amorphous Si$_{0.47}$Al$_{0.3}$Mg$_{0.23}$O$_{1.62}$ by ML-r²SCAN (remark: a learned potential made the glass) -> estimated electronic gap counting tail states 4.3 eV
amorphous As34Te51Se15 by ML-r2SCAN+D3 (remark: a learned potential made the glass) -> estimated band gap excluding tail states 1.1 eV
amorphous La67Si26Y7 oxynitride with 20% N by ML-r²SCAN (remark: a learned potential made the glass) -> estimated electronic gap counting tail states 3.1 eV
amorphous Se88Ta9Y3 oxide by ML-HSE06 (remark: a learned potential made the glass) -> estimated electronic gap counting tail states 4.2 eV
amorphous Si$_{0.82}$Ta$_{0.18}$O$_{2.09}$ by ML-r²SCAN (remark: a learned potential made the glass) -> estimated electronic gap counting tail states 4.4 eV
amorphous Sr47Si29Al24 oxide by ML-HSE06 (remark: a learned potential made the glass) -> estimated electronic gap counting tail states 5.1 eV
amorphous Si28Se72 by ML-r2SCAN+D3 (remark: a learned potential made the glass) -> estimated band gap excluding tail states 2.3 eV
amorphous Sr55Si45 oxynitride with 14% N by ML-r²SCAN (remark: a learned potential made the glass) -> estimated electronic gap counting tail states 3.2 eV
amorphous Si$_{0.96}$La$_{0.04}$O$_{x}$N$_{y}$ (N/(N+O) = 0.37) by ML-r²SCAN (remark: a learned potential made the glass) -> estimated electronic gap counting tail states 3.4 eV
amorphous Si$_{0.77}$Y$_{0.15}$Al$_{0.08}$O$_{x}$N$_{y}$ (N/(N+O) = 0.05) by ML-r²SCAN (remark: a learned potential made the glass) -> estimated electronic gap counting tail states 4.3 eV
amorphous Al37Sr30Sb28Ti5 oxynitride with 34% N by ML-r²SCAN (remark: a learned potential made the glass) -> estimated electronic gap counting tail states 2.5 eV
amorphous Si58La33Al9 oxide by ML-HSE06 (remark: a learned potential made the glass) -> estimated electronic gap counting tail states 5.8 eV